Surrogate-model predictions

AuZn(110)/V3S(100) / surrogate r²SCAN+rVV10 / work of separation per unit area: 2.73 J/m^2
NbIr3(110)/LiGa(111) / surrogate r²SCAN+rVV10 / work of separation per unit area: 3.78 J/m^2
Ni(111) deposited on VB(101) / surrogate r²SCAN+rVV10 (remark: this method has passed no lab check, and failed one on pairs that react) / interface separation energy: 4.37 J/m^2
CuAu3(100)/SrAs(10-10) / surrogate r²SCAN+rVV10 (remark: this method failed a lab check: work of separation) / work of separation per unit area: 1.91 J/m^2
Pm-3m LaMg(100) on P42/mnm MgH2(100) / surrogate r²SCAN+rVV10 (remark: this method failed a lab check: work of separation) / work of separation per unit area: 1.21 J/m^2
TiGa3(001)/CoAsS(010) / surrogate r²SCAN+rVV10 (remark: this method failed a lab check: work of separation) / work of separation per unit area: 2.44 J/m^2
Ti6O(0001)/ZnGeO3(0001) / surrogate r²SCAN+rVV10 (remark: this method failed a lab check: work of separation) / work of separation per unit area: 2.46 J/m^2
P4/mmm CoPt(001) on R-3m BaTiF6(01-12) / surrogate r²SCAN+rVV10 (remark: this method failed a lab check: work of separation) / work of separation per unit area: 0.5 J/m^2
Pm-3m TaIr3(100) on Fm-3m Co2MnSi(110) / surrogate r²SCAN+rVV10 / work of separation per unit area: 5.21 J/m^2
RuB2(001)/Sn(100) / surrogate r²SCAN+rVV10 / work of separation per unit area: 2.77 J/m^2
TaIr3(111)/Ca(100) / surrogate r²SCAN+rVV10 / work of separation per unit area: 2.62 J/m^2
monoclinic Al2O3(100)/InPS4(100) / surrogate r²SCAN+rVV10 / work of separation per unit area: 0.24 J/m^2